These calculated values have been blurred a little, so none is exact.

For aluminum substituting for titanium (Al_Ti) in antiferrodistortive STO (remark: sensitive to the host's soft mode; the perfect host can distort, which the reference lacks), approximate HSE gives the metastable donor ionization energy (+/0) as 2.64 eV.
Turning to the carbon impurity in an open-volume site of an amorphous Ti0.33Si0.67 contact film on silicon (site 3, empty coordination shell, sample 4), the approximate r²SCAN (VASP, relaxed) dopant segregation energy referenced to the bulk amounts to about -0.15 eV.
Using approximate HSE, we find that the interfacial segregation energy (Si bulk reference) for Ga in place of Ge or Si at the interface of Si0.5Ge0.5 on Si(110) (1.19×10¹⁴ per cm²) (remark: the alloy is an ordered stand-in) is about -0.3 eV.
If approximate r²SCAN+rVV10 is used for an α-Ti2Se(010)/bcc Mo(110) junction, the resulting ideal work of separation is 3.95 J/m^2.
Approximate HSE puts the metastable trap depth E_c − E_t (2-/3-) for a pair made of tantalum substituting for hafnium and a vacancy on the hafnium sublattice (Ta_Hf–V_Hf) in HZO (Pc, an ordered alloy) at 4.39 eV.
We consider boron hopping between interstitial positions in rutile germania (triply positive), for which the approximate HSE migration energy (E_m) parallel to [0 0 1] is about 1.05 eV.
Density functional theory with approximate r²SCAN puts the binding energy E_b for (Al_Ti–N_O)^{6+} from Al_Ti^{-} + N_O^{7+} (energy cost of separating the pair) for a pair made of aluminum substituting for titanium and nitrogen substituting for oxygen (Al_Ti–N_O) in anatase (titanium dioxide) (remark: Al_Ti–N_O(+6) may not be converged; the host may rearrange around N_O(+7); N_O(+7) may not be converged) at about 2.04 eV.
[approximate r²SCAN] The binding energy E_b for (H_i–H_i)^{2+} from H_i^{+} + H_i^{+} (energy cost of separating the pair) for a pair made of an interstitial hydrogen atom and an interstitial hydrogen atom (H_i–H_i) in α-tin monoxide (P4/nmm) is 0.0 eV.
Within approximate r²SCAN, the partitioning energy (bulk Ge minus bulk Si) for Sb incorporated on Ge or Si sites at the boundary between the Ge layer and the underlying Si(110) (1.59×10¹⁴ per cm²) comes to -0.10 eV.
According to approximate HSE, the binding energy E_b for (F_O–Mg_Sc)^{2-} from F_O^{-} + Mg_Sc^{-} (energy cost of separating the pair) for F on O's site next to Mg on Sc's site in cubic Sc2O3 (Ia-3) (remark: a level of F_O–Mg_Sc(-2) may be missing) equals about 0.10 eV.
Note that the approximate r²SCAN E(Ge site, 1st atomic layer of Ge) − E(main interface site) for P in place of Ge or Si at the interface of Ge on Si(001) (1.69×10¹⁴ per cm²) is 0.16 eV.
If you need the metastable donor ionization energy (+/0) for a pair made of nitrogen substituting for oxygen and a vacancy on the oxygen sublattice (N_O–V_O) in tetragonal germania, approximate HSE gives about -0.03 eV.
The table lists the approximate HSE06 (Ansatz, on a learned potential's structure, coarse mesh) energy of segregation per defect for the Σ13(510) boundary of Mo with C occupying interstitial position 1 as -3.0 eV.
Question: For C in place of Ge or Si at the interface of Ge on Si0.25Ge0.75(001) (1.59×10¹⁴ per cm²) (remark: the alloy is an ordered stand-in), what is the substitutional impurity energy on the silicon site in the second atomic plane of Si0.25Ge0.75, referenced to the principal interface site in approximate r²SCAN? Answer: about 0.02 eV.
In the case of monolayer BN stacked on monolayer HfSe2, the conduction band offset (BN relative to HfSe2) from approximate r²SCAN+rVV10 with HSE06 band edges is about 3.63 eV.
